formula	symmetry	case	method	remark	result
film of LaRh$_{2}$(110) on MgSb$_{2}$O$_{6}$(001), lattice match 3	-	-	ML-r²SCAN+rVV10	this method failed a lab check	interface separation energy 3.89 J m⁻²
Zn2Sn2As3P	Pc	-	ML-r²SCAN+rVV10	-	heat of formation -0.25 eV atom⁻¹
amorphous Hf88Ge12 oxide	-	-	ML-DFT (r2SCAN)	a learned potential made the glass	static relative permittivity ε$_{r}$ 17.6
Ge$_{0.875}$Si$_{0.125}$/Al$_{0.875}$In$_{0.125}$As heterojunction, (001) orientation, at the in-plane lattice constant of AlP$_{0.75}$Sb$_{0.25}$	-	-	ML-HSE06 with spin–orbit coupling	this method failed a lab check	valence band offset (Si$_{0.125}$Ge$_{0.875}$ relative to In$_{0.125}$Al$_{0.875}$As) 0.97 eV
amorphous In74W15Zr11 oxide	-	-	ML-r²SCAN+rVV10	a learned potential made the glass	per-atom formation energy -2.10 eV atom⁻¹
tetragonal Ga$_{2}$BeS$_{4}$	I$\bar{4}$2m	S vacancy diffusion, ion charge: -2, path: the easiest	ML-HSE06 on a learned potential's paths	-	E$_{mig}$ 1.40 eV
TiN(001) on HfSi(111) (FeB structure)	-	-	ML-r²SCAN+rVV10	this method failed a lab check	work of interfacial separation per unit area 1.84 J m⁻²
In0.0625Al0.9375As/Zn0.4375Mg0.5625Se on InP(110)	-	-	ML-HSE06 with spin–orbit coupling	this method failed a lab check	valence band offset (In$_{0.0625}$Al$_{0.9375}$As relative to Zn$_{0.4375}$Mg$_{0.5625}$Se) 1.18 eV
monoclinic Sc$_{2}$Ta$_{2}$O$_{3}$ (31$\bar{1}$)	C2/m	-	ML-DFT (r2SCAN)	-	surface energy σ 1.35 J m⁻²
melt-quenched amorphous Ge$_{19}$Si$_{9}$Ti$_{72}$	-	-	ML-r²SCAN+rVV10	a learned potential made the glass	Young's modulus E 132 GPa
glassy C$_{65}$H$_{5}$Hf$_{19}$O$_{11}$ (density 2.655 g/cm³)	-	-	ML-r²SCAN+rVV10	a learned potential made the glass	per-atom formation energy -0.38 eV atom⁻¹
film of Ge$_{3}$N$_{4}$(10$\bar{1}$0) on CuAlTe$_{2}$(110)	-	-	ML-r²SCAN+rVV10	this method failed a lab check	interface separation energy 1.41 J m⁻²
trigonal HgS	P3$_{2}$21	Na interstitial	an ML model of the study of a defect (r²SCAN+rVV10, against HSE06's band edges)	further charges may be stable	defect formation energy at mid-gap under the most favorable growth conditions 0.80 eV
LiCl(100)/TiO$_{2}$(101) (I4$_{1}$/amd) heterojunction	-	-	ML-r²SCAN+rVV10 with HSE06 band edges	-	valence band offset (LiCl relative to TiO$_{2}$) 0.50 eV
rhombohedral In$_{6}$Au$_{3}$As	R3m	-	ML-DFT (r2SCAN)	-	estimated bandgap 0.00 eV
1L MoTe$_{2}$ on a NiSi$_{2}$(111) electrode	-	-	ML-r²SCAN+rVV10 with HSE06 band edges	this method failed a lab check	electron barrier height 0.61 eV
monoclinic SnHgAg$_{2}$Se$_{2}$S$_{2}$	C2	-	ML-DFT (r2SCAN)	-	heat of formation -0.29 eV atom⁻¹
tetragonal ZnMnCaP	P4/nmm	-	ML-DFT (r2SCAN)	-	plasma energy 2.92 eV
Ta3Te2	I4/mmm	(001) surface	ML-r²SCAN+D3	-	surface energy σ 0.15 J m⁻²
Cu$_{3}$Au(111)/C40-structured VSi$_{2}$(11$\bar{2}$1) stack	-	-	ML-r²SCAN+rVV10	this method failed a lab check	work of interfacial separation per unit area 2.86 J m⁻²
monoclinic In$_{2}$Zn$_{2}$Ca$_{2}$Ba	C2/m	-	ML-DFT (r2SCAN)	-	heat of formation -0.40 eV atom⁻¹
rhombohedral Re$_{2}$HfC$_{2}$ (01$\bar{1}$5)	R$\bar{3}$m	-	ML-DFT (r2SCAN)	-	E$_{vac}$ − E$_{F}$ 4.20 eV
Heusler ZnNi$_{2}$Ge	-	-	ML-DFT (r2SCAN)	-	bulk modulus 176 GPa
triclinic W$_{2}$Pt$_{2}$Co$_{2}$Ta	P$\bar{1}$	-	ML-DFT (r2SCAN)	-	estimated bandgap 0.00 eV